Task: estimate the ML-r²SCAN result for AsCuS₃ (P2₁/c, monoclinic).
Answer: r2SCAN high-frequency relative permittivity 8.0

Task: estimate the ML-r²SCAN result for Bi₂LaPbS₇Tl₃ (P-1, triclinic).
Answer: electronic part of the relative permittivity (εel) 10

Task: estimate the ML-HSE06, on the structure from r²SCAN result for Li3MoN3 (Cc).
Answer: optical dielectric constant ε∞ calculated with HSE06 5.1

Q: What does ML-HSE06, on the structure from r²SCANh give for K2Si5Ni2GeO15 (P-1)?
A: The optical dielectric constant ε∞ calculated with HSE06 is 2.6.